Surrogate-model predictions

formula & theory & remark & result \\
\hline
post-perovskite CaPtO$_3$ (110) deposited on orthorhombic CaTiO$_3$ (100) & estimated r2SCAN+rVV10 & - & ideal work of separation (W$_{sep}$) 3.2 J/m² \\
hexagonal LaZn$_5$ (10$\bar{1}$0) deposited on β-Mo$_2$N (001) & estimated r2SCAN+rVV10 & - & ideal work of separation (W$_{sep}$) 2.5 J/m² \\
B$_{27}$-TiB (001) deposited on tetragonal TiAl$_3$ (001) & estimated r2SCAN+rVV10 & - & ideal work of separation (W$_{sep}$) 3.9 J/m² \\
P2/c InTaO4(010) on P63mc AlN(10-10) & estimated r2SCAN+rVV10 & - & ideal work of separation (W$_{sep}$) 2.9 J/m² \\
P-62m TaN(10-11) on Pnma Ir2Si(010) & estimated r2SCAN+rVV10 & - & ideal work of separation (W$_{sep}$) 3.6 J/m² \\
Zr(0001) on Ti-ended CaTiO3(010) (orthorhombic perovskite structure) & estimated r2SCAN+rVV10 & this method failed a lab check: a work of adhesion's change between two substrates & separation work 2.9 J/m² \\
orthorhombic Pd$_3$Te$_2$ (021) deposited on tetragonal Ta$_2$Si (211) & estimated r2SCAN+rVV10 & - & ideal work of separation (W$_{sep}$) 3.1 J/m² \\
Fe (110)/TaSi$_2$ (0001) interface & estimated r2SCAN+rVV10 & this method has passed no lab check, and failed one on pairs that react & separation work 4.8 J/m² \\
fcc Au (111) deposited on bcc Nb (110) & estimated r2SCAN+rVV10 & - & ideal work of separation (W$_{sep}$) 3.8 J/m² \\
orthorhombic Si$_2$N$_2$O (110) deposited on orthorhombic GeAsSe (001) & estimated r2SCAN+rVV10 & - & ideal work of separation (W$_{sep}$) 0.7 J/m² \\
fcc Au (100) deposited on α-Zn$_2$SiO$_4$ (11$\bar{2}$0) & estimated r2SCAN+rVV10 & this method failed a lab check: work of separation & ideal work of separation (W$_{sep}$) 1.1 J/m² \\
cubic PdCu$_3$ (111) deposited on orthorhombic TaNi$_3$ (010) & estimated r2SCAN+rVV10 & - & ideal work of separation (W$_{sep}$) 3.9 J/m² \\
cubic SrTl (100) deposited on monoclinic Sc$_2$Si$_2$O$_7$ (010) & estimated r2SCAN+rVV10 & this method failed a lab check: work of separation & ideal work of separation (W$_{sep}$) 1.2 J/m² \\
Pb (001)/NbC (110) interface & estimated r2SCAN+rVV10 & this method has passed no lab check, and failed one on pairs that react & separation work 1.9 J/m² \\
Ir(111) on WO3(001) (monoclinic tungsten trioxide structure) & estimated r2SCAN+rVV10 & this method failed a lab check: a work of adhesion's change between two substrates & separation work 0.7 J/m² \\
cubic SnTe (111) deposited on hexagonal CdSe (0001)B & estimated r2SCAN+rVV10 & - & ideal work of separation (W$_{sep}$) 0.8 J/m² \\